Surrogate-model predictions

Crystal; Method; Remark; Result
ScAs (100) [Fm-3m] on a Ti5Se4 (100) [I4/m] substrate; ML-predicted r²SCAN+rVV10; -; interface separation energy 0.43 J/m2
CaTi2O4 (001) [Cmcm] on a KAlF4 (001) [P4/mbm] substrate; ML-predicted r²SCAN+rVV10; this method failed a lab check: work of separation; interface separation energy 0.47 J/m2
I4/mcm CuAl2(101) on Pnma GeSe(100); ML-predicted r²SCAN+rVV10; this method failed a lab check: work of separation; interface separation energy 0.74 J/m2
P42/mnm GeO2(110) on Fm-3m Rb2Te(110); ML-predicted r²SCAN+rVV10; -; interface separation energy 0.69 J/m2
Nb2C (100) [Pnma] on a BiOBr (001) [P4/nmm] substrate; ML-predicted r²SCAN+rVV10; this method failed a lab check: work of separation; interface separation energy 1.14 J/m2
CoCr2O4 (100) [Fd-3m] on an AgGaS2 (101) [I-42d] substrate; ML-predicted r²SCAN+rVV10; -; interface separation energy 1.47 J/m2
Al (111) coating on Al2SiO5 (101); ML-predicted r²SCAN+rVV10; this method failed a lab check: a work of adhesion's change between two substrates; work of interfacial separation per unit area 0.89 J/m2
Nb4N5 (001) [I4/m] on a Ta2Se (001) [P4/nmm] substrate; ML-predicted r²SCAN+rVV10; -; interface separation energy 0.93 J/m2
RuB2 (001) [Pmmn] on an AlInAs2 (112) [P-4m2] [zincblende (110)] substrate; ML-predicted r²SCAN+rVV10; this method failed a lab check: work of separation; interface separation energy 1.9 J/m2
Lu (0001) [P63/mmc] on a GaN (10-10) [P63mc] substrate; ML-predicted r²SCAN+rVV10; this method failed a lab check: work of separation; interface separation energy 3.18 J/m2
Ru2Si (100) [Pnma] on a TaSe3 (10-1) [P21/m] substrate; ML-predicted r²SCAN+rVV10; -; interface separation energy 1.61 J/m2
Fd-3m LuIr2(111) on P213 CoSi(100); ML-predicted r²SCAN+rVV10; -; interface separation energy 4.06 J/m2